Surrogate-model predictions

P$\bar{3}$m1 magnesium iodide (0001)/Fm$\bar{3}$m lithium iodide (100) by surrogate r2SCAN+rVV10 → interfacial work of separation 0.2 J/m^2
P6/mmm NdGa$_{2}$(10$\bar{1}$1)/P4/nmm tin monoxide (001) by surrogate r2SCAN+rVV10 (remark: this method failed a lab check: work of separation) → interfacial work of separation 0.8 J/m^2
Im$\bar{3}$m tungsten(111)/Fm$\bar{3}$m scandium monoselenide (100) by surrogate r2SCAN+rVV10 → interfacial work of separation 2.6 J/m^2
P6/mmm LaZn$_{5}$(0001)/P6$_{3}$/mmc technetium(0001) by surrogate r2SCAN+rVV10 → interfacial work of separation 3.9 J/m^2
Fd$\bar{3}$m TiW(111) [bcc (111)]/Pnma lanthanum indate (110) by surrogate r2SCAN+rVV10 (remark: this method failed a lab check: work of separation) → interfacial work of separation 3.4 J/m^2
P6$_{3}$/mmc copper scandium oxide (11$\bar{2}$0)/R3c zinc metastannate (11$\bar{2}$0) by surrogate r2SCAN+rVV10 → interfacial work of separation 1.6 J/m^2
P$\bar{4}$2$_{1}$c Pd$_{4}$Se(100)/I4$_{1}$/amd titanium dioxide (112) by surrogate r2SCAN+rVV10 (remark: this method failed a lab check: work of separation) → interfacial work of separation 1.2 J/m^2
P6$_{3}$/mmc titanium(0001)/Fd$\bar{3}$m PrPt$_{2}$(110) by surrogate r2SCAN+rVV10 → interfacial work of separation 4.2 J/m^2
Pm$\bar{3}$m MgAg(110)/R$\bar{3}$m RbHoSe$_{2}$(10$\bar{1}$4) by surrogate r2SCAN+rVV10 (remark: this method failed a lab check: work of separation) → interfacial work of separation 0.8 J/m^2
Pnma Pd$_{3}$B(001)/I4/mcm silver tetrafluoroaurate (110) by surrogate r2SCAN+rVV10 (remark: this method failed a lab check: work of separation) → interfacial work of separation 1.2 J/m^2
Pm-3m Mg3NF3(100) on P3121 BaZnO2(01-12) by surrogate r2SCAN+rVV10 → interfacial work of separation 1.2 J/m^2
I4/mmm SrGa$_{4}$(112)/Pm$\bar{3}$m thallium chloride (100) by surrogate r2SCAN+rVV10 (remark: this method failed a lab check: work of separation) → interfacial work of separation 0.4 J/m^2